Surrogate-model predictions

formula  theory  work of separation [J/m²]
α-V3S(110)/α-MoGe2(001)  ML-estimated r2SCAN+rVV10  3.2
monoclinic Ni5Ge3(100)/B2 TbMg(110)  ML-estimated r2SCAN+rVV10  3.06